ML-hybrid DFT (HSE06) predicts that Li2CO3 (space group C2/m) has an estimated energy band gap of 7.07 eV.
ML-HSE06 with spin–orbit coupling predicts that the In0.3125Al0.6875As0.6875Sb0.3125/AlAs1−xSbx (x = 0.5625) heterojunction, strained to InP (001) (remark: this method failed a lab check) has a conduction band lineup (AlAs0.4375Sb0.5625 measured from In0.3125Al0.6875As0.6875Sb0.3125) of 0.03 eV.
ML-r²SCAN+rVV10 predicts that orthorhombic AgSn3Se4 (space group Cmmm, orthorhombic) has an enthalpy of formation of -0.37 eV/atom.
ML-hybrid DFT (HSE06) gives a (001) slab of triclinic C20H24N2S14Cs2 (space group P-1, triclinic) (from the bulk band edges) an ionisation energy of 5.29 eV.
ML-r²SCAN+rVV10 gives a neutral P vacancy in LiIn2PTe2 (space group I-4m2) (P-rich) an energy of formation of 2.77 eV.
ML-DFT (r2SCAN) gives the (031) surface of Fe5Co (space group Cmmm) a workfunction of 4.05 eV.
ML-r²SCAN+rVV10 predicts that monolayer GaS on TiN(100) has a work per unit area to rigidly separate the interface of 0.70 J m⁻².
ML-r²SCAN+rVV10 predicts that B-type pentoxide-structured Nb2O5(111) with a V(110) overlayer (remark: this method failed a lab check) has an interface separation energy of 3.24 J m⁻².